Surrogate-model predictions

ML-HSE06 run on zincblende carborundum, copper–potassium defect pair (Cu_i–K_i) (remark: shallow levels aren't counted) finished: transition level (+2/0) above Ev = 1.68 eV
ML-estimated HSE06 run on wurtzite zinc(II) oxide, arsenic–indium defect pair (AsO–InZn) finished: binding energy (As_O⁰ + In_Zn⁺¹ -> (As_O–In_Zn)⁺¹, positive means attraction) = 0.15 eV
ML-estimated HSE06 run on beta-Ga2O3 (space group C2/m), Re on Ga's site next to Zr on Ga's site finished: binding energy (Fermi level in the middle of the gap, positive means attraction) = -0.63 eV
estimated HSE06 run on cubic yttrium(III) oxide, beryllium–silicon defect pair (BeY–SiO) finished: binding energy (Fermi level in the middle of the gap, positive means attraction) = 3.68 eV